# Predictions of a model fitted to DFT for possibly hypothetical materials

strontium magnesium cadmium telluride (SrMg₃Cd₂Te₆) (Cc), (101) face, from the bulk band edges; ML-r²SCAN+rVV10; VBM depth below vacuum 5.63 eV
Tl7Re2Au7O14 (I4/mmm), (101) surface, from the bulk band edges; ML-r2SCAN; VBM depth below vacuum 4.83 eV
strontium zirconium titanium oxide (Sr₂₄ZrTi₇O₄₀) (I4̄m2), (116) face, from the bulk band edges; ML-r²SCAN+U; VBM depth below vacuum 4.11 eV
GeO₉TaY₃ (P31m), (0001) face, from the bulk band edges; ML-HSE06; VBM depth below vacuum 7.44 eV
strontium titanium oxide (SrTiO₃) (P4mm), (001) face, from the bulk band edges; ML-HSE06; VBM depth below vacuum 5.39 eV
SrSiP2 (P41212), (201) surface, from the bulk band edges; ML-HSE06; VBM depth below vacuum 4.76 eV
bismuth titanium oxide (Bi₂Ti₃O₉) (P3c1), (112̄0) face, from the bulk band edges; ML-r2SCAN; VBM depth below vacuum 6.70 eV
As₂O₈SiSr (C2/m), (010) face, from the bulk band edges; ML-r2SCAN; VBM depth below vacuum 8.78 eV
B₂N₄OSr₄ (Cmce), (110) face, from the bulk band edges; ML-HSE06; VBM depth below vacuum 4.23 eV
Al3Sn2F17 (Cm), (11-1) surface, from the bulk band edges; ML-r2SCAN; VBM depth below vacuum 11.27 eV
Mg₂O₁₂TeUZn₄ (P1̄), (001) face, from the bulk band edges; ML-HSE06; VBM depth below vacuum 7.62 eV
La3InS6 (P21212), (001) surface, from the bulk band edges; ML-r²SCAN+rVV10; VBM depth below vacuum 5.95 eV
Sr3CaNi4Sn4O16 (Immm), (110) surface, from the bulk band edges; ML-r²SCAN+U; VBM depth below vacuum 5.11 eV
mercury antimonide (HgSb₂) (Pna2₁), (100) face, from the bulk band edges; ML-r2SCAN; VBM depth below vacuum 4.56 eV
strontium boride (SrB₂) (Pnma), (001) face, from the bulk band edges; ML-r2SCAN; VBM depth below vacuum 2.70 eV
lithium iridium oxide (LiIrO₂) (R3̄m), (101̄7) face, from the bulk band edges; ML-r2SCAN; VBM depth below vacuum 4.15 eV